The (10-10) surface of hexagonal Ca2Zn6P3 in No. 189 was studied in an ML model of the study of adsorption in HSE06 (starting from r²SCAN's structures), where its adsorption energy E_ads of O at the HSE06 level equals -1.01 eV.
Within ML-r2SCAN meta-GGA, the (11-20) surface of ScCr3Au2C2 in R-3 is found to have a r²SCAN adsorption energy of Cl of -2.37 eV.